* trigonal CaAsB (No. 156): ML-r2SCAN+rVV10 effective mass of a hole (m*h) 0.281 m₀
* monoclinic ScPO4 (scandium(III) phosphate) (No. 14), (010) facet, from the bulk band edges: ML-DFT-HSE06 E_vac − E_VBM 8.97 eV
* cubic Sc2Si2O7 (scandium pyrosilicate) (No. 227), Zr on the Sc site: ML-r2SCAN with HSE06 band edges (remark: further charges may be stable) (+/0) defect level above the top of the valence band 4.65 eV
* Zr(0001) deposited on PbWO4(101): ML-r2SCAN+rVV10 with HSE06 band edges electron injection barrier 1.20 eV
* tetragonal Cd3IrO5 (No. 100): ML-r2SCAN+rVV10 heat of formation -1.09 eV per atom
* LaHP2O7·3H2O (Aea2): ML-r2SCAN+rVV10 heat of formation -1.95 eV per atom
* amorphous 48.4HfO2-34.7ZrO2-11.6SiO2-5.3Ga2O3 (mol%): ML-r2SCAN+rVV10 (remark: a learned potential made the glass) Young's modulus of elasticity 131 GPa
* orthorhombic BaGa2Te4 (No. 66), vacancy on the Te sublattice: ML-DD-RSH-CAM (remark: further charges may be stable) (+/0) defect level above the top of the valence band 0.98 eV
* hexagonal Hf4InC3 (No. 194), C hopping between interstitial positions, path: the easiest: ML-r2SCAN on a learned potential's paths Em 1.43 eV
* tetragonal Sc4BiTe3 (No. 139): ML-r2SCAN+rVV10 plasma frequency ωp 4.25 eV
* trigonal TaRh2B2(10-10) surface (No. 152): ML-DFT-r2SCAN work function φ 4.61 eV
* Cu(100) contact to 1L-BiOBr: ML-r2SCAN+rVV10 unrelaxed W_sep 0.50 J/m2
* Fm-3m GeTe(100) on Fm-3m LiI(100): ML-r2SCAN+rVV10 with HSE06 band edges Ev(GeTe) - Ev(LiI) 2.00 eV
* largely disordered ZrNi–a-Al2O3 interface, with 2 interfacial O atoms per nm²: ML-DFT-r2SCAN (remark: a learned potential made the glass) rigid work of separation 3.63 J/m2
* amorphous SiO2/HfO2 with an oxide layer of 75% Ru and 25% Ga: ML-DFT-r2SCAN (remark: a learned potential made the glass; this method failed a lab check; the HfO2 is largely crystalline) Vt shift -0.186 V
* BaSnAs2 (I-42d): ML-r2SCAN+rVV10 effective mass of electrons 0.31 m₀